Machine-learning estimates, not calculations

cubic DyH2(111) deposited on tetragonal Zr2Ni(110) by estimated r2SCAN+rVV10 → work of separation 2.2 J/m²